# Values estimated by a neural network for materials that may not exist (not simulated directly)

Within ML-DFT (PBEsol), tetragonal V5CuHg2 [No. 132] is found to have a predicted band gap of 0.00 eV.
Within ML-r2SCAN meta-GGA, tetragonal Zr2Mn6CuSiPt24 [No. 123] is found to have a predicted band gap of 0.00 eV.